Surrogate-model predictions for real and hypothetical materials (not simulated directly)

ML-r2SCAN run on CaFe₂Mg₅Pt₆Sr (I4/mmm, #139) finished: interband contribution to ε2 at 0.5 eV = 74
ML-r2SCAN run on LiNbRhTa₂ (P4/mmm, #123) finished: interband contribution to ε2 at 0.5 eV = 55
ML-r2SCAN run on CaRu2PtC (P4/mmm) finished: interband contribution to ε2 at 0.5 eV = 34.2
ML-r2SCAN run on YPtSn (P-62m) finished: interband contribution to ε2 at 0.5 eV = 6.8
ML-r2SCAN run on BaCaMg₂Pd (P4/mmm, #123) finished: interband contribution to ε2 at 0.5 eV = 30.1
ML-r2SCAN run on AlBe₃C (Pm3̄m, #221) finished: interband contribution to ε2 at 0.5 eV = 9.2
ML-r2SCAN run on IrNb₄Rh₅ (P1̄, #2) finished: interband contribution to ε2 at 0.5 eV = 116
ML-r2SCAN run on GeMoSi₃Ti (P4mm, #99) finished: interband contribution to ε2 at 0.5 eV = 26.2
ML-r2SCAN run on Er₂LaPt₂ (I4/mmm, #139) finished: interband contribution to ε2 at 0.5 eV = 59
ML-r2SCAN run on CeGe₂Pd₄Y (Pnma, #62) finished: interband contribution to ε2 at 0.5 eV = 56
ML-r2SCAN run on Ga₃Sr₄Zn (Pmm2, #25) finished: interband contribution to ε2 at 0.5 eV = 34.0
ML-r2SCAN run on TiMgB4 (P6/mmm) finished: interband contribution to ε2 at 0.5 eV = 18.5
ML-r2SCAN run on C₂GaInNb₃Ti₂ (I4̄m2, #119) finished: interband contribution to ε2 at 0.5 eV = 47
ML-r2SCAN run on Al₃BaIn₂ (P6/mmm, #191) finished: interband contribution to ε2 at 0.5 eV = 79
ML-r2SCAN run on CrPt₂W₃ (Cmmm, #65) finished: interband contribution to ε2 at 0.5 eV = 79
ML-r2SCAN run on B₆Nb₂Ti (P6/mmm, #191) finished: interband contribution to ε2 at 0.5 eV = 51
ML-r2SCAN run on LaPd₄SbSc₂ (R3̄m, #166) finished: interband contribution to ε2 at 0.5 eV = 53
ML-r2SCAN run on Ca4Nb2Zn3Si4Pt3 (Fmmm) finished: interband contribution to ε2 at 0.5 eV = 38.7
ML-r2SCAN run on Bi₂Ga₉GeLa₄Sc₈ (Amm2, #38) finished: interband contribution to ε2 at 0.5 eV = 47
ML-r2SCAN run on Sc3Ti (Immm) finished: interband contribution to ε2 at 0.5 eV = 48
ML-r2SCAN run on CaIn₄ (C2/m, #12) finished: interband contribution to ε2 at 0.5 eV = 64
ML-r2SCAN run on Cu₃Nb₂Pt₂₄W (P2/m, #10) finished: interband contribution to ε2 at 0.5 eV = 130
ML-r2SCAN run on BaGa₄Mn₃ (P4/mmm, #123) finished: interband contribution to ε2 at 0.5 eV = 46
ML-r2SCAN run on Cr₂PtRh (P4/mmm, #123) finished: interband contribution to ε2 at 0.5 eV = 57
ML-r2SCAN run on GaNb₃Ru₄ (P4/mmm, #123) finished: interband contribution to ε2 at 0.5 eV = 59
ML-r2SCAN run on Ba₂GaO₆Pt (Fm3̄m, #225) finished: interband contribution to ε2 at 0.5 eV = 2.32
ML-r2SCAN run on NScV₂Zn (P4/mmm, #123) finished: interband contribution to ε2 at 0.5 eV = 30.2
ML-r2SCAN run on Cd2Ni4AsP3 (Pmmm) finished: interband contribution to ε2 at 0.5 eV = 72
ML-r2SCAN run on GeIn₂Si₂ (Immm, #71) finished: interband contribution to ε2 at 0.5 eV = 45.0
ML-r2SCAN run on In₂Pd₉Y (P4/mmm, #123) finished: interband contribution to ε2 at 0.5 eV = 69
ML-r2SCAN+rVV10 run on NaNiSe₅ (P6₃mc, #186) finished: interband contribution to ε2 at 0.5 eV = 13.7
ML-r2SCAN run on Au₃Hf₂Pd₃ (R32, #155) finished: interband contribution to ε2 at 0.5 eV = 12.6